Machine-learning estimates, not calculations

Crystal & Symmetry & System & Functional & Remark & Result \\
\hline
Al2O3 & R-3c & Ni migration by the interstitial mechanism, corundum, charge +3 & ML-predicted r2SCAN meta-GGA & - & migration barrier 3.44 eV \\
HfZrO4 & Pc & vacancy of Zr next to interstitial F, an ordered alloy & surrogate HSE06 hybrid DFT & - & pairing energy for neutral pair from neutral constituents (positive = bound) 1.88 eV \\
sinoite (Si2N2O) & - & complex formed by Te replacing N and an interstitial H atom & ML-HSE06 hybrid DFT & - & pairing energy for Te_N (q = +1) + H_i (q = -1) ⇌ (Te_N–H_i) (q = 0) (positive = bound) 1.8 eV \\
ZnGaInO4 & P2/m & complex formed by Na replacing Ga and Na replacing Zn, compositionally ordered alloy & estimated HSE06 hybrid DFT & shallow levels aren't counted & charge-state transition level (2-/3-) referenced to the VBM 1.57 eV \\
β-Ga2O3 & C2/m & Lu on Ga's site next to W on Ga's site & ML-predicted HSE06 hybrid DFT & shallow levels aren't counted & charge-state transition level (3+/2+) referenced to the VBM 1.79 eV \\
GaAs & - & complex formed by F replacing As and an interstitial Na atom & ML-estimated HSE06 hybrid DFT & - & pairing energy for F_As (q = +2) + Na_i (q = +1) ⇌ (F_As–Na_i) (q = +3) (positive = bound) -0.39 eV \\
ZnTe & F-43m & Cr migration by the interstitial mechanism, zinc-blende, charge 0 & ML-HSE06 hybrid DFT & - & migration barrier 0.65 eV \\
monoclinic HfO2 & P21/c & complex formed by Se replacing O and Si replacing Hf & estimated HSE06 hybrid DFT & - & pairing energy for Se_O (q = +6) + Si_Hf (q = +1) + h⁺ ⇌ (Se_O–Si_Hf) (q = +8) (positive = bound) 2.67 eV \\
CuAu-I ordered InGaAs2 & P-4m2 & B on Ga's site next to Ca on In's site, an ordered alloy & ML-estimated HSE06 hybrid DFT & - & pairing energy for Fermi energy at mid-gap (positive = bound) 0.11 eV \\
GaN & - & Ge_i migration, q=0 & surrogate r2SCAN meta-GGA & - & migration barrier 1.12 eV \\
4H-SiC & - & complex formed by N replacing C and Te replacing C & surrogate HSE06 hybrid DFT & - & pairing energy for N_C (q = +1) + Te_C (q = 0) ⇌ (N_C–Te_C) (q = +1) (positive = bound) 0.39 eV \\
alpha-quartz SiO2 & P3221 & vacancy of O next to interstitial Li & estimated HSE06 hybrid DFT & - & pairing energy for neutral pair from neutral constituents (positive = bound) 1.42 eV \\
anatase TiO2 & I41/amd & complex formed by Al replacing Ti and Sb replacing Ti & ML-estimated HSE06 hybrid DFT & shallow levels aren't counted & charge-state transition level (2+/1+) referenced to the VBM 0.6 eV \\
cubic Y2O3 & Ia-3 & Na on Y's site next to S on O's site & ML-predicted HSE06 hybrid DFT & - & pairing energy for Fermi energy at the conduction band edge (positive = bound) 0.41 eV \\
InP & - & complex formed by Sr replacing In and Ti replacing In & ML-estimated HSE06 hybrid DFT & - & pairing energy for Sr_In (q = -1) + Ti_In (q = +1) ⇌ (Sr_In–Ti_In) (q = 0) (positive = bound) 0.48 eV \\
alpha-quartz GeO2 & - & germanium divacancy & ML-HSE06 hybrid DFT & - & pairing energy for V_Ge (q = -2) + V_Ge (q = 0) ⇌ (V_Ge–V_Ge) (q = -2) (positive = bound) 2.3 eV \\
baddeleyite (ZrO2) & - & complex formed by Hf replacing Zr and Na replacing Zr & estimated HSE06 hybrid DFT & shallow levels aren't counted & charge-state transition level (1+/1-) referenced to the VBM 0.71 eV \\
sphalerite (ZnS) & - & complex formed by W replacing Zn and an interstitial K atom & surrogate HSE06 hybrid DFT & shallow levels aren't counted & charge-state transition level (3+/2+) under the CBM 2.3 eV \\
hcp Co & P63/mmc & N_i migration & ML-estimated r2SCAN meta-GGA & - & migration barrier 1.19 eV \\
Si & - & complex formed by a substitutional Ag atom and a substitutional Mg atom & estimated HSE06 hybrid DFT & shallow levels aren't counted & acceptor ionization energy (0/1-) 0.57 eV \\
ZnSe & - & complex formed by Ta replacing Zn and an interstitial Be atom & ML-HSE06 hybrid DFT & shallow levels aren't counted & charge-state transition level (2+/1+) under the CBM 1.04 eV \\
beta-Si3N4 & P63/m & Ca on Si's site next to interstitial C & ML-predicted HSE06 hybrid DFT & - & pairing energy for Ca_Si (q = -2) + C_i (q = 0) ⇌ (Ca_Si–C_i) (q = -2) (positive = bound) 0.9 eV \\
2H-WS2 & - & complex formed by Nb replacing W and Sc replacing W & surrogate HSE06 hybrid DFT & - & pairing energy for neutral pair from neutral constituents (positive = bound) -0.21 eV \\
MgO & Fm-3m & interstitial Cu next to interstitial vanadium (V, which isn't a vacancy) & ML-HSE06 hybrid DFT & shallow levels aren't counted & charge-state transition level (4+/3+) referenced to the VBM 1.93 eV \\